Estimated by a model fitted to DFT

crystal & method & remark & ideal work of separation [J/m2] \\
\hline
B-ended rhombohedral MoB2-structured molybdenum diboride (0001)–gallium(010) interface & ML-estimated r²SCAN+rVV10 & this method has passed no lab check, and failed one on pairs that react & 2.27 \\
film of hexagonal strontium(10$\bar{1}$1) on hexagonal PtSb(10$\bar{1}$0) & ML-estimated r²SCAN+rVV10 & - & 2.04 \\
film of L12 NbIr$_{3}$(100) on orthorhombic FeAl$_{3}$Si$_{2}$(001) & ML-estimated r²SCAN+rVV10 & - & 5.45 \\
Pna21 ZnGeN2(010) on R-3c Fe2O3(01-12) & ML-estimated r²SCAN+rVV10 & - & 2.73 \\
P63/mmc Re(10-10) on Pnma GeS(100) & ML-estimated r²SCAN+rVV10 & this method failed a lab check: work of separation & 2.25 \\
film of tetragonal SrNb$_{4}$O$_{6}$(001) on bcc sodium(110) & ML-estimated r²SCAN+rVV10 & - & 1.03 \\
film of D03 triiron aluminide (100) on tetragonal palladium sulfide (001) & ML-estimated r²SCAN+rVV10 & this method failed a lab check: work of separation & 3.29 \\
film of cubic scandium trialuminide (100) on orthorhombic BaPd(010) & ML-estimated r²SCAN+rVV10 & - & 1.16 \\